Calculated results with some random noise added

When Si_{Ga}-V_{O} in monoclinic Ga2O3 is calculated with approximate HSE (remark: Si_Ga–v_O(+3) has rearranged away from the named sites), the binding energy E_b (> 0 is attractive) for Si_{Ga}^+ + V_{O}^2+ -> (Si_{Ga}–V_{O})^3+ is -0.48 eV.
When B_{C}-Ga_{Si} in 4H-SiC is calculated with approximate HSE, the binding energy E_b (> 0 is attractive) for B_{C}^0 + Ga_{Si}^0 -> (B_{C}–Ga_{Si})^0 is 1.51 eV.